Estimates, from a fitted model

Columns: ML-estimated bulk modulus [GPa]; ML-estimated θ_D [K]
HfTe 107 279
Er2Fe2O5 140 381
Ca(BrO3)2 30.0 280
Sb8O9Te3 40.0 228
SrGd2Al2S0.06O6.94 175 562
PrSb12Rh4 96 255
SmBa2H7 38.3 290
Re0.53Mo0.47B2 325 732
IrIn2 123 242
Cs3V9Pb2O26 44.5 273
Mn2S7 (space group Pbca, no. 61) 41.1 310
Be3Al1.71Cr0.29Si6O18 167 781
Li2O5SbSi 90 555
Ba0.92Sb5.8Sn6.2Ni4 85 266
Sc2SeCl4 27.3 244
Cs3FeP2 18.1 142
Cr0.728Ga0.182Se2 51 243
Cd5O4F2 115 295
Sn2TeSe 38.6 181
Nb3Pb0.135Sn0.765 161 227
Sr2Cu2NiMo2O2 102 279
gallium trihydride (space group R-3c, no. 167) 9.6 273
MnPd0.06PRh0.94 155 360
CaFe4InO7 (space group P1, no. 1) 147 436
GaRbO2 74 342
silver hydride 55 233
LiZn4(CN2)3 (space group Im-3m, no. 229) 69 371
Hf6N5 248 437
La2Cl (space group I4/mcm, no. 140) 44.1 188
Co3O 174 396
Ni0.43Co1.57ScSbO6 180 536
PrP8N5 73 475